orthorhombic Ir2 Mg3 P2 [Cmcm] by ML-DFT (r2SCAN) -> plasma frequency 3.4 eV
orthorhombic Ir1 Nb14 Ti1 [Cmmm] by ML-DFT (r2SCAN) -> plasma frequency 5.7 eV
monoclinic Au1 Ca8 Pt2 [Cm] by ML-DFT (r2SCAN) -> plasma frequency 2.4 eV
Mn21Nb14Co2Ag3Pt8 [C2/m] by ML-DFT (r2SCAN) -> plasma frequency 1.8 eV
rhombohedral Sc4C2SbHF [R3m] by ML-DFT (r2SCAN) -> plasma frequency 3.5 eV
Zr5Cu5Si2Sb3Pd [P63/mcm] by ML-DFT (r2SCAN) -> plasma frequency 2.1 eV
Sr13Zn14 [C2/m] by ML-DFT (r2SCAN) -> plasma frequency 2.3 eV
cubic Mg15 Mn1 Nb1 Re1 Zn1 Zr1 [F-43m] by ML-DFT (r2SCAN) -> plasma frequency 2.5 eV
rhombohedral Cu3 Ga1 Sc4 [R-3m] by ML-DFT (r2SCAN) -> plasma frequency 4.1 eV
tetragonal Mg4 Sc5 Y1 [P4/mmm] by ML-DFT (r2SCAN) -> plasma frequency 2.8 eV
SrMgAg2Au4 [P-62m] by ML-DFT (r2SCAN) -> plasma frequency 5.5 eV
MgRh4Ge2 [P42/mnm] by ML-DFT (r2SCAN) -> plasma frequency 3.7 eV
triclinic B3 Co9 Ge1 Ir12 Sn3 [P1] by ML-DFT (r2SCAN) -> plasma frequency 2.2 eV
LaB2C [Pbam] by ML-DFT (r2SCAN) -> plasma frequency 3.2 eV
Ba2InSn3 [Cm] by ML-DFT (r2SCAN) -> plasma frequency 2.7 eV
BaFe3Sb2 [P21/m] by ML-DFT (r2SCAN) -> plasma frequency 2.0 eV
orthorhombic I1 V3 [Pmmn] by ML-DFT (r2SCAN) -> plasma frequency 2.8 eV
Ta18Al8Ir5 [Pccn] by ML-DFT (r2SCAN) -> plasma frequency 2.0 eV
rhombohedral Al4 Ca1 Cu1 Pd2 [R-3m] by ML-DFT (r2SCAN) -> plasma frequency 5.6 eV
Co2VGa3 [Immm] by ML-DFT (r2SCAN) -> plasma frequency 2.4 eV
rhombohedral Nb3 Ni2 Rh6 Ti8 [R-3m] by ML-DFT (r2SCAN) -> plasma frequency 2.7 eV
triclinic In2 Zn3 [P-1] by ML-DFT (r2SCAN) -> plasma frequency 8.1 eV
orthorhombic Ca3 O1 Pt2 Se1 [Cmm2] by ML-DFT (r2SCAN) -> plasma frequency 2.7 eV
tetragonal Fe2 Ge2 Y1 [I4/mmm] by ML-DFT (r2SCAN) -> plasma frequency 3.9 eV